Cs$_2$KUSe$_4$ (P2/m, monoclinic)
functional: ML-r²SCAN+rVV10
predicted E$_g$: 0.87 eV

Rh$_2$Ge in contact with GaP(001)
functional: ML-r2SCAN meta-GGA
interfacial energy σ: 0.64 J/m^2

Ta$_{18}$V$_2$Cr$_3$MoP$_3$Ru$_9$ (Pmc2$_1$, orthorhombic)
functional: ML-r2SCAN meta-GGA
bulk modulus B: 256 GPa

Zr$_2$TaCGa$_2$ (I4/mmm, tetragonal), (110) slab
functional: an ML model of the study of adsorption in HSE06 (starting from r²SCAN+rVV10's structures)
energy of adsorption of CO from the Heyd–Scuseria–Ernzerhof (HSE06) functional: -2.47 eV

CaCu$_2$ (Cmcm, orthorhombic)
functional: ML-r2SCAN meta-GGA
predicted E$_g$: 0.00 eV

La$_6$Zn$_{23}$C (Fm$\bar{3}$m, cubic)
functional: ML-r2SCAN meta-GGA
ρ(300 K): 115 micro-ohm cm

K$_3$SbO$_4$ (P2/c, monoclinic)
functional: ML-r2SCAN meta-GGA
average electron effective mass: 0.45 mₑ

melt-quenched amorphous indium-selenium-sulfur (4 at.% In, 10 at.% Se and 86 at.% S)
functional: ML-r²SCAN+rVV10
remark: a learned potential made the glass
Young's modulus: 11.1 GPa

amorphous SiO$_2$/HfO$_2$ with a mixed-oxide dipole layer (75% C, 25% Ta)
functional: ML-r2SCAN meta-GGA
remark: a learned potential made the glass; this method failed a lab check; the HfO2 is largely crystalline
shift in threshold voltage: -0.512 V

TiHfB$_2$ (Amm2, orthorhombic)
functional: ML-r2SCAN meta-GGA
shear modulus: 177 GPa

Cu4WO5 (I4)
functional: ML-HSE06 hybrid DFT
high-frequency dielectric constant: 6.30

Mg$_2$Sr$_3$Te$_5$ (I$\bar{4}$m2, tetragonal), Mg monovacancy, at the allowed chemical potentials that minimize its formation energy
functional: ML-r²SCAN+rVV10 with HSE06 band edges
remark: further charges may be stable
formation energy with the Fermi level at midgap: 0.51 eV